Calculated results with some random noise added

α-aluminum oxide in R3̄c, No. 167, Fe_Al; approximate HSE06; E(0/1−) - E_VBM 4.13 eV